# ML estimates for known or invented materials (not simulated directly)

With ML-r2SCAN with HSE06 band edges, we obtain for a Ta2B contact on InGaP2(110) (remark: this method failed a lab check) an electron barrier of 0.72 eV.
With ML-r2SCAN with HSE06 band edges, we obtain for PtIn2 on GaN(000-1) (remark: this method failed a lab check) an electron barrier of 1.98 eV.
With ML-r2SCAN with HSE06 band edges, we obtain for a ScCu contact on AlN(10-10) (remark: this method failed a lab check) an electron barrier of 2.48 eV.
Calculations on an Y3Au2 contact on Ga2AsP(001) with ML-r2SCAN with HSE06 band edges (remark: this method failed a lab check) yield an electron barrier of 0.72 eV.